Machine-learning estimates, not calculations

Bi2O2Te(112) on a RbAgO(110) substrate; estimated r2SCAN+rVV10; interface separation energy: 0.57 J m-2
TaC(100) on a HfB12(100) substrate; estimated r2SCAN+rVV10; interface separation energy: 3.19 J m-2